Crystal, Symmetry, System, Method, Remark, Result
Tl2CdSnTe4, I-42m, absolute temperature 300 K, ML-r²SCAN+rVV10, -, isotopically pure lattice thermal conductivity 0.39 W/(m·K)
a-Si0.95Sr0.05O1.079N0.581, -, -, ML-r2SCAN meta-GGA, a learned potential made the glass, energy of formation (E_form) -2.18 eV atom⁻¹
Li4Mo3P7Pt7O36, I4_1md, -, ML-r²SCAN+U, -, estimated E_gap 0.61 eV
Sc4MoN5(101), I4/m, -, ML-DFT (PBEsol), -, surface energy per unit area 2.18 J/m^2
amorphous SiO2/HfO2 with an oxide layer of 50% Li and 50% W, -, -, ML-r2SCAN meta-GGA, a learned potential made the glass; this method failed a lab check; the HfO2 is largely crystalline, threshold-voltage change (ΔVTH) -0.651 V
AlO(NO3), P2_1/c, -, ML-r²SCAN+rVV10, -, effective mass of a hole (m*h) 3.7 m_0
Al2HfH7(01-11), P-3m1, -, ML-r2SCAN meta-GGA, -, electron work function 3.63 eV
two-layer WRb2Se4 slab, -, -, ML-r²SCAN+rVV10, this method failed a lab check, work of adhesion (Wad) 0.248 J/m^2